According to ML-r²SCAN, neutral V_N in Mo₃₆N₁₉ (space group C2/m) (N-rich) has a ΔEf of 0.61 eV.
At the ML-r²SCAN level, neutral V_O in K₂LiAsO₄ (space group P2₁) (O-rich) shows a ΔEf of 3.00 eV.
According to ML-r²SCAN, neutral V_Sn in TiSn (space group Cmcm) (Sn-rich) has a ΔEf of 1.58 eV.
According to ML-r²SCAN, neutral V_O in BaCuO₂Cl (space group Cmcm) (O-rich) has a ΔEf of 2.01 eV.